Estimates, from a fitted model

# ML-estimated rigidity [gigapascals]
MnN0.728Al0.182 85
Pt2Li2Se5 19.7
Ge0.885Cr0.0952Al0.0168O0.0018 45.8
Sc4CaSe3O7 38.9
AuTe2Ho 20.9
Dy0.05Lu0.95F3 48.6
Tm0.92Gd0.08Zn 38.0
GaY3C3 57
Na0.6K2.4CoF6 20.4
AlRu2B2 127
Co3Yb2Li3O9 64
P63/mmc HfMoFe 71
Y2B2O7 86
Zr4YbBaN7 (#186) 103
NdBNi4Ge2 56
Al2SrLu2O7 (#139) 112
SiP0.02AlMo0.98 118
TiAlMo 76
MoTa2Ba 28.8
Cr3Nb3Ta4Mg8O30 83
Sr2BeZn3As4 39.2
Au5Y2MgBaF25 12.0
WFeGe 92
BiH3 7.4
AlTi6GeC4 134
GaKO6Si2 48.0
KC3 12.7
Nb0.9Ta0.1C0.964 205
VTi2 30.4
V3Ga0.32Sn0.68 61
Ir0.6Co0.4O2 83
Bi0.82Sb0.18 13.9